crystal & symmetry & system & theory & remark & result \\
\hline
Al$_{7}$In$_{7}$LiMnP$_{15}$ & I$\bar{4}$2d & phosphorus-on-aluminum antisite (P$_\text{Al}$) & ML-r²SCAN with HSE06 band edges & further charges may be stable & acceptor ionization energy (−/0) 1.93 eV \\
Ni$_{3}$Sb$_{5}$Te & P2/m & interstitial antimony (Sb$_\text{i}$) diffusion, path: the easiest & ML-r²SCAN on a learned potential's paths & - & migration energy 0.48 eV \\
Al$_{3}$N$_{4}$Y & Cm & carbon substitutional on nitrogen (C$_\text{N}$) & ML-hybrid DFT (HSE06) & further charges may be stable & acceptor ionization energy (−/0) 1.54 eV \\
melt-quenched amorphous phosphorus-selenium (46 at.% P and 54 at.% Se) & - & - & ML-r²SCAN+rVV10 & a learned potential made the glass & formation energy per atom (E$_{form}$) 0.02 eV/atom \\
interface between Pd(001) and Mg-terminated KMgF$_{3}$(001) & - & - & ML-r²SCAN+rVV10 & this method failed a lab check & interfacial cleavage energy 0.65 J/m2 \\
(100)-oriented Ag$_{2}$Cl$_{5}$Gd surface & Pnma & - & ML-DFT (r2SCAN) & - & surface energy 0.20 J/m2 \\
C2/c SrGa$_{4}$O$_{7}$(110) deposited on Fd$\bar{3}$m MgAl$_{2}$O$_{4}$(100) & - & - & ML-r²SCAN+rVV10 with HSE06 band edges & - & VBO (film relative to the substrate) 0.42 eV \\
BiCs$_{3}$CuF$_{9}$Rb & P4/mmm & - & ML-DFT (r2SCAN) & - & average electron effective mass 10.4 m₀ \\
S$_{7}$Sn$_{2}$Tm$_{2}$ & Fd$\bar{3}$m & temperature: 300 K & ML-DFT (r2SCAN) & - & isotopically pure κ$_{ph}$ 2.03 W m⁻¹ K⁻¹ \\
Pm$\bar{3}$m BaSnO$_{3}$(110) deposited on Fd$\bar{3}$m Si(110), fit 3 & - & - & ML-r²SCAN+rVV10 with HSE06 band edges & - & VBO (film relative to the substrate) -2.78 eV \\
La$_{2}$S$_{2}$Te & P$\bar{3}$m1 & - & ML-r²SCAN+rVV10 & without LO-TO splitting & highest phonon wavenumber at q = 0 (without LO–TO splitting) 261 cm-1 \\
CuGaSe$_{4}$Zn$_{2}$ & I$\bar{4}$2m & tantalum substitutional on gallium (Ta$_\text{Ga}$) & ML-r²SCAN with HSE06 band edges & further charges may be stable & acceptor ionization energy (−/0) 2.05 eV \\
R3m Sb$_{2}$TeSe$_{2}$(0001) covered by Pm$\bar{3}$m ErMg(110) & - & - & ML-r²SCAN+rVV10 with HSE06 band edges & this method failed a lab check; 4f levels left out & n-type Schottky barrier -0.13 eV \\
NiSb2Se4 & C2/m & - & ML-DFT (r2SCAN) & - & average electron effective mass 1.22 m₀ \\
Pd(111)/1L-MoTe$_{2}$ junction & - & - & ML-r²SCAN+rVV10 & - & work of adhesion W$_{adh}$ for rigid separation 1.59 J/m2 \\
Mn6Cr6InCo3N2 & P41 & neutral Mn vacancy, Mn-rich & ML-DFT (r2SCAN) & - & defect formation enthalpy ΔH$_{f}$ 1.22 eV \\